crystal & symmetry & theory & resistivity times mean free path along best axis [×10⁻¹⁶ Ω m²] \\
\hline
rhombohedral Sr4Al7SiSn2Sb6 & R3m & ML-r2SCAN meta-GGA & 38.3 \\